Estimated by a model fitted to DFT

Formula, Symmetry, System, Method, Remark, Result
monoclinic HfO2, P2_1/c, "iron diffusing interstitially, neutral charge state", estimated DFT (r2SCAN), -, migration barrier 2.33 eV
SiC, F-43m, "F migration by the vacancy mechanism, 3C, on C's site, paired with a vacancy of C, charge +1", surrogate DFT (r2SCAN), -, migration barrier 4.33 eV
hexagonal BN, -, complex of boron-site beryllium and a vanadium interstitial, estimated hybrid DFT (HSE06), shallow levels aren't counted, (+/0) level's depth below the conduction band minimum 2.01 eV
Si-I, -, complex of substitutional platinum and a silicon self-interstitial, estimated hybrid DFT (HSE06), shallow levels aren't counted, (2+/+) level relative to the valence band maximum 0.23 eV
wurtzite GaN, -, complex of gallium-site hafnium and a gallium self-interstitial, ML-predicted hybrid DFT (HSE06), shallow levels aren't counted, (2+/0) level's depth below the conduction band minimum 0.37 eV
alpha-quartz SiO2, P3221, Al on Si's site next to a vacancy of Si, surrogate hybrid DFT (HSE06), -, E_bind for Fermi energy at the conduction band edge (> 0 is attractive) -2.17 eV
ZrSiO4, I4_1/amd, complex of silicon-site beryllium and oxygen-site carbon, ML-hybrid DFT (HSE06), -, E_bind for neutral pair from neutral constituents (> 0 is attractive) 5.51 eV
alpha-Al2O3, R-3c, W on Al's site next to interstitial H, ML-estimated hybrid DFT (HSE06), shallow levels aren't counted, (2+/+) level relative to the valence band maximum 4.05 eV
m-ZrO2, -, complex of oxygen-site chlorine and oxygen-site gallium, ML-hybrid DFT (HSE06), shallow levels aren't counted, (2+/+) level relative to the valence band maximum 2.79 eV